compound	symmetry	functional	result
HfV2PO6	P2/c	ML-r2SCAN+U	elastic tensor component C$_{33}$ 269 GPa
trigonal RuPt$_{2}$Rh	P-3m1, No. 164	ML-r²SCAN	vibrational Helmholtz energy A$_{vib}$ at 1000 K -419 meV/atom